A fitted model's guesses for materials that may not exist:

CsSn2(BO3)Br2 (space group R32); ML-HSE06; optical permittivity ε_opt: 3.35
Sb(HSeO3)(SeO3) (space group Cc); ML-r2SCAN and r2SCAN+rVV10; optical permittivity ε_opt: 3.49
SrCa4GdCdSb5 (space group No. 5); ML-r2SCAN and r2SCAN+rVV10; optical permittivity ε_opt: 11.5
Sr2HfO4 (space group No. 138); ML-r2SCAN; optical permittivity ε_opt: 3.75
ordered CdTe0.25Se0.75 (space group No. 6); ML-r2SCAN; ion-clamped dielectric constant (r²SCAN): 6.78
C25H28O4 (space group No. 1); ML-r2SCAN0; optical permittivity ε_opt: 2.59
Ca2Cu3HgAs6O24 (space group No. 12); ML-HSE06; optical permittivity ε_opt: 3.89
SrTb2ZnO5 (space group No. 62); ML-HSE06; optical permittivity ε_opt: 3.87
Al10Si4Ge6O35 (space group No. 113); ML-HSE06; optical permittivity ε_opt: 3.09
HUVO6 (space group No. 14); ML-r2SCAN; ion-clamped dielectric constant (r²SCAN): 3.83
Be3Cr2Po3O12 (space group No. 82); ML-HSE06; optical permittivity ε_opt: 5.00
SrMg2Sn3Se6 (space group No. 164); ML-r2SCAN; ion-clamped dielectric constant (r²SCAN): 10.7
pyrochlore dysprosium stannate; ML-r2SCAN; ion-clamped dielectric constant (r²SCAN): 4.05
Sr2CaGa2As4 (space group C2/m); ML-HSE06; optical permittivity ε_opt: 10.0
Mg2ScAlB2O8 (space group No. 2); ML-HSE06; optical permittivity ε_opt: 3.08
HoAl2Br2Cl4F3 (space group No. 71); ML-HSE06; optical permittivity ε_opt: 2.54